Estimates, from a fitted model

# ML-estimated rigidity modulus [gigapascals]; ML-estimated volume per atom [Å³/atom]; ML-estimated bulk modulus B [GPa]; ML-estimated θ_D [K]; ML-estimated formation enthalpy [eV per atom]
SrHf(VO4)2: 36.8 14.74 69 370 -2.97
GaCO2: 39.3 12.50 70 440 -1.47
Y3Ge2: 51 24.7 75 320 -0.94
Ge0.03Si0.97: 62 20.2 94 600 -0.06
GeCd2: 25.9 22.7 59 230 0.01
Rh2SeO6: 68 10.76 179 440 -0.86
Zn3SnHg3Te6Se: 16.4 30.2 38.8 160 -0.34
Ir0.531Ti0.354Cr0.112O0.0018 [Im-3m, no. 229]: 108 14.60 264 340 -0.68
Si0.97Ge0.03C1.017B0.015: 180 10.46 209 1100 -0.32
Gd2MgAl2O7: 104 10.75 179 590 -3.61
Ce2Sr3Pd9As7: 38.2 19.69 88 250 -0.94
Co3Si3.98B0.02: 89 12.13 191 570 -0.38
CdGa2SiAs4: 38.8 23.1 75 300 -0.30
Mo5SiO2: 104 12.93 260 390 -0.82
CeMg2: 19.3 28.0 37.7 240 -0.12
Ta2Mo11: 123 15.84 253 420 -0.09
CeHf2: 27.2 26.5 62 170 -0.08
TiCdNi2Sb2: 46.3 18.49 99 300 -0.46
NbCoSi: 129 13.44 220 560 -0.70
Sr2Si5N8: 98 12.14 160 670 -1.39
Mo5GeB2: 139 12.71 272 480 -0.36
SiC1.017Al0.0075B0.0075 [P63mc]: 177 10.40 209 1100 -0.34
Al2Ir: 98 14.83 178 410 -0.83
CaSnF6: 14.9 17.77 11.2 260 -3.30